- amorphous Si28C7N42H23 (density 2.725 g/cm³): ML-r2SCAN+rVV10 (remark: a learned potential made the glass) mean bond length 1.715 Å
- amorphous Si0.69Al0.24Y0.07O0.738N0.738: ML-r2SCAN+rVV10 (remark: a learned potential made the glass) mean bond length 1.801 Å
- amorphous Ge18Sb17Te65: ML-r2SCAN+rVV10 (remark: a learned potential made the glass) mean bond length 2.794 Å
- amorphous Ga43Te27Se30: ML-r2SCAN+rVV10 (remark: a learned potential made the glass) mean bond length 2.551 Å
- amorphous Hf13As22Sb13Se52: ML-r2SCAN+rVV10 (remark: a learned potential made the glass) mean bond length 2.546 Å
- amorphous Co57Te43 oxide: ML-r2SCAN+rVV10 (remark: a learned potential made the glass) mean bond length 1.964 Å
- La92Zr8 glass: ML-r2SCAN (remark: a learned potential made the glass) mean bond length 3.441 Å
- amorphous 53.9HfO2·19.8Ta2O5·26.3SiO2: ML-r2SCAN+rVV10 (remark: a learned potential made the glass) mean bond length 1.975 Å
- amorphous Si60Sc40 at 2.199 g/cm³: ML-r2SCAN+rVV10 (remark: a learned potential made the glass) mean bond length 2.453 Å
- amorphous In20S40Te40: ML-r2SCAN+rVV10 (remark: a learned potential made the glass) mean bond length 2.642 Å
- amorphous In61Ga25Hf14 oxide: ML-r2SCAN+rVV10 (remark: a learned potential made the glass) mean bond length 2.093 Å
- amorphous Bi45Ti22Te21Mg12 oxide: ML-r2SCAN+rVV10 (remark: a learned potential made the glass) mean bond length 2.131 Å
- amorphous Mg30B33C37 (density 3.075 g/cm³): ML-r2SCAN+rVV10 (remark: a learned potential made the glass) mean bond length 1.893 Å
- amorphous Si57B35Al8 oxide: ML-r2SCAN+rVV10 (remark: a learned potential made the glass) mean bond length 1.551 Å
- amorphous C41Si59 at 2.469 g/cm³: ML-r2SCAN+rVV10 (remark: a learned potential made the glass) mean bond length 2.007 Å
- amorphous Si74Mo26 oxide: ML-r2SCAN+rVV10 (remark: a learned potential made the glass) mean bond length 1.711 Å
- amorphous Pb28N18H54 (density 1.970 g/cm³): ML-r2SCAN+rVV10 (remark: a learned potential made the glass) mean bond length 2.266 Å
- amorphous Ti53Te47 oxide: ML-r2SCAN+rVV10 (remark: a learned potential made the glass) mean bond length 1.936 Å
- Fe59Co28B13 glass: ML-r2SCAN (remark: a learned potential made the glass) mean bond length 2.496 Å
- Fe51Sc20Ga6B23 glass: ML-r2SCAN (remark: a learned potential made the glass) mean bond length 2.588 Å
- amorphous 41.2Bi2O3·52.9TiO2·5.9Nb2O5: ML-r2SCAN+rVV10 (remark: a learned potential made the glass) mean bond length 2.156 Å
- amorphous Si76Ni24 oxynitride with 14% N: ML-r2SCAN+rVV10 (remark: a learned potential made the glass) mean bond length 1.725 Å
- amorphous Li35P65 (density 2.437 g/cm³): ML-r2SCAN+rVV10 (remark: a learned potential made the glass) mean bond length 2.313 Å
- amorphous Si66Al28Ba6 oxynitride with 50% N: ML-r2SCAN+rVV10 (remark: a learned potential made the glass) mean bond length 1.881 Å
- amorphous 55GeO2·33SiO2·12WO3: ML-r2SCAN+rVV10 (remark: a learned potential made the glass) mean bond length 1.726 Å
- amorphous Ge17Te56Se27: ML-r2SCAN+rVV10 (remark: a learned potential made the glass) mean bond length 2.602 Å
- amorphous 57Al2O3·28Y2O3·15B2O3: ML-r2SCAN+rVV10 (remark: a learned potential made the glass) mean bond length 1.956 Å
- amorphous 81.7SiO2·18.3Al2O3: ML-r2SCAN+rVV10 (remark: a learned potential made the glass) mean bond length 1.664 Å
- amorphous In8Ge28Sb18Te46: ML-r2SCAN+rVV10 (remark: a learned potential made the glass) mean bond length 2.786 Å
- amorphous 77.8B2O3·14.8TiO2·7.4Al2O3: ML-r2SCAN+rVV10 (remark: a learned potential made the glass) mean bond length 1.485 Å
- amorphous 70.9In2O3·17.1MgO·12PbO: ML-r2SCAN+rVV10 (remark: a learned potential made the glass) mean bond length 2.166 Å
- amorphous Si39C35Li26 oxide: ML-r2SCAN+rVV10 (remark: a learned potential made the glass) mean bond length 1.673 Å